Estimates, from a fitted model

ML-estimated resistivity [FeNZr] = 264 μΩ cm
Chapter 3 focuses on Tl0.94Cs0.06CdF3 (Pm-3m, cubic), with an ML-estimated elastic constant C12 of 37.7 GPa.
We note that TlIn15Ag3SbSe26 has an ML-estimated bandgap of 1.30 eV.
Sb1.9S3As0.1 is known to have a room-temperature ML-estimated band gap of 1.80 eV.
# room-temperature ML-estimated Debye characteristic temperature for TeMn2As2 (P4/nmm)
value = '202 K'
"Mg0.95Cu0.05O","ML-estimated transverse sound velocity","5.7 km/s"
H4C5SBrClO3 is described by an ML-estimated band-gap energy of 3.1 eV.
Datasheet — FHoSe
ML-estimated heat of formation ........ -3.10 eV/atom
The room-temperature ML-estimated thermal conductivity for CaNaP is approximately 0.75 W m⁻¹ K⁻¹.
I6K2Se; ML-estimated energy gap; 1.21 electron volts
Hi all, just a reminder that the ML-estimated volume per atom of Eu0.7Sm0.3Sn3 is 26.7 Å³.
KGa(WO4)2's room-temperature ML-estimated band gap is 4.88 electron volts.